Machine-learning estimates, not calculations

When Y occupying one Ca site immediately neighbouring the Ta_Ca substitutional defect in alpha-CaF2 is calculated with ML-estimated HSE06 (remark: shallow levels aren't counted), the location of ε(-1/-2) above the valence band edge is 8.77 eV.

We ran surrogate HSE06 on Mo on the Ga sublattice and a single Fe atom replacing Ga on neighbouring sites in beta-Ga2O3 (space group C2/m) (remark: shallow levels aren't counted) and found that its 0/-1 level relative to the VBM is 3.84 eV.

We ran surrogate HSE06 on an empty N lattice site next to an interstitial Be atom in wurtzite GaN and found that its binding energy for E_F pinned at mid-gap is -0.4 eV.

We ran ML-estimated HSE06 on C on interstitial sites in the +2 charge state in HfO2 (space group P21/c) (monoclinic) and found that its long-range migration barrier is 1.43 eV.

When a complex of interstitial Al and a single Mn interstitial at nearest-neighbour separation in theta-Al2O3 is calculated with estimated HSE06 (remark: shallow levels aren't counted), the ε(+1/0) − E_V is 5.8 eV.

When a complex of a Ga atom occupying a Zr site and S replacing an O atom in monoclinic ZrO2 (space group P21/c) is calculated with estimated HSE06, the binding energy of the neutral pair is 2.19 eV.

We ran estimated HSE06 on the F_i-N_i pair in α-quartz SiO2 (space group P3221) and found that its binding energy (positive if they attract) (between neutral defects) is 3.17 eV.

When Ca on Al's site next to interstitial Mn in wurtzite AlN is calculated with estimated HSE06 (remark: shallow levels aren't counted), the transition level above valence band (0/-1) is 3.87 eV.

We ran ML-estimated HSE06 on the N_Si-Y_Si pair in diamond cubic Si (remark: shallow levels aren't counted) and found that its position of the +1/0 level above the VBM is 0.12 eV.

We ran surrogate r2SCAN on vacancy-mediated K_Ge (V_Ge partner) with charge -1 in germanium and found that its activation energy for migration is 1.84 eV.

We ran ML-estimated r2SCAN on Ti on interstitial sites with charge +1 in SiC (space group P63mc) (4H) and found that its hopping barrier for long-range diffusion is 3.03 eV.

We ran estimated HSE06 on Al at a site normally held by Ti in the first coordination shell of C on the O sublattice in anatase TiO2 (remark: shallow levels aren't counted) and found that its ε(+1/0) referenced to the valence band edge is 3.4 eV.

We ran ML-predicted HSE06 on Li on the Y site paired with a Y vacancy in the -5 charge state in Y2O3 (space group Ia-3) (bixbyite) and found that its migration energy is 1.89 eV.

We ran ML-HSE06 on the nearest-neighbour configuration of Al on the Si sublattice and the La-on-Si substitution in β-Si3N4 and found that its binding energy at E_F = the valence band's top is 0.62 eV.

When the W_In substitutional defect and an extra Li atom between lattice sites side by side in bixbyite In2O3 is calculated with ML-estimated HSE06, the binding energy (positive if they attract) (between neutral defects) is -0.61 eV.

When a complex of substitutional Br on the Te sublattice and a V_Te vacancy in zinc-blende ZnTe is calculated with surrogate HSE06 (remark: shallow levels aren't counted), the transition level above valence band (+3/+1) is 0.71 eV.

When substitutional Na on the Hf site adjacent to the S_O substitutional defect in HfZrO4 (space group Pc) (an ordered alloy) is calculated with estimated HSE06, the complex binding energy with E_F at the host's own trapped hole's level is 2.96 eV.

We ran estimated HSE06 on the Li interstitial in the first coordination shell of a single I atom replacing O in bromellite (BeO) and found that its association energy for I_O(+2) + Li_i(+1) → I_O–Li_i(+3) is -0.97 eV.

We ran ML-r2SCAN on mobile interstitial B with charge +3 in GeO2 (α-quartz) and found that its migration energy is 0.8 eV.

We ran ML-HSE06 on the C_As-Mg_In complex in CuAu-I ordered InGaAs2 (an ordered alloy) (remark: shallow levels aren't counted) and found that its transition level above valence band (-1/-2) is 0.15 eV.

When Ge on interstitial sites, q = 0 in CdTe (space group F-43m) (zinc-blende) is calculated with ML-estimated r2SCAN, the migration energy is 0.55 eV.